At the ML-r2SCAN level, Ba3Nb2O2(PO4)4 (space group #2) (at 300 K) shows a c-axis lattice thermal conductivity of 0.79 W/m-K. According to ML-r2SCAN+rVV10, K4BeP2 (space group #166) (at 300 K) has a c-axis lattice thermal conductivity of 1.38 W/m-K. At the ML-r2SCAN+U level, ordered Zn0.2Mg0.8O (space group #12) (at 300 K) shows a c-axis lattice thermal conductivity of 13.8 W/m-K. According to ML-r2SCAN+U, CaLaMgNbO6 (space group #4) (at 300 K) has a c-axis lattice thermal conductivity of 3.8 W/m-K. At the ML-r2SCAN+rVV10 level, Sr3Ga2P4 (space group #58) (at 300 K) shows a c-axis lattice thermal conductivity of 5.3 W/m-K. According to ML-r2SCAN, Ca2Si5N8 (space group Cc) (at 300 K) has a c-axis lattice thermal conductivity of 7.5 W/m-K. At the ML-r2SCAN level, Mg3GeO2(AlO3)2 (space group #31) (at 300 K) shows a c-axis lattice thermal conductivity of 10.6 W/m-K. At the ML-r2SCAN level, CaAl2S4 (calcium thioaluminate) (space group #66) (at 300 K) shows a c-axis lattice thermal conductivity of 1.99 W/m-K. At the ML-r2SCAN level, Sr4Nb2O9 (space group #1) (at 300 K) shows a c-axis lattice thermal conductivity of 1.35 W/m-K. According to ML-r2SCAN, CsDyW2O8 (space group #13) (at 300 K) has a c-axis lattice thermal conductivity of 2.12 W/m-K. According to ML-r2SCAN, SrCuScS3 (space group #63) (at 300 K) has a c-axis lattice thermal conductivity of 2.52 W/m-K. According to ML-r2SCAN, Zn4MnSe5 (space group #160) (at 300 K) has a c-axis lattice thermal conductivity of 11.2 W/m-K. According to ML-r2SCAN, FeF2 (ferrous fluoride) (space group #136) (at 300 K) has a c-axis lattice thermal conductivity of 11.1 W/m-K. According to ML-r2SCAN, Sr2InFeCuF11 (space group #2) (at 300 K) has a c-axis lattice thermal conductivity of 1.23 W/m-K. At the ML-r2SCAN+U level, Ag7UO6 (space group #146) (at 300 K) shows a c-axis lattice thermal conductivity of 0.82 W/m-K. According to ML-r2SCAN, Cu5O4(AsO4)2 (space group #2) (at 300 K) has a c-axis lattice thermal conductivity of 3.00 W/m-K. At the ML-r2SCAN level, Mg8B5N10Br (space group Imma) (at 300 K) shows a c-axis lattice thermal conductivity of 7.0 W/m-K. At the ML-r2SCAN level, Pr2HfS5 (space group #62) (at 300 K) shows a c-axis lattice thermal conductivity of 2.57 W/m-K. According to ML-r2SCAN, Cs3GaO3 (space group #12) (at 300 K) has a c-axis lattice thermal conductivity of 0.73 W/m-K. At the ML-r2SCAN level, Ac2La3YS6O3 (space group #4) (at 300 K) shows a c-axis lattice thermal conductivity of 1.57 W/m-K. At the ML-r2SCAN level, CaSrTi2N4 (space group P4mm) (at 300 K) shows a c-axis lattice thermal conductivity of 3.55 W/m-K. At the ML-r2SCAN level, Cd2TeO5 (space group #15) (at 300 K) shows a c-axis lattice thermal conductivity of 3.27 W/m-K. According to ML-r2SCAN, BaHf2B2O8 (space group #62) (at 300 K) has a c-axis lattice thermal conductivity of 3.23 W/m-K. At the ML-r2SCAN level, Rb3AlO3 (space group #14) (at 300 K) shows a c-axis lattice thermal conductivity of 0.78 W/m-K.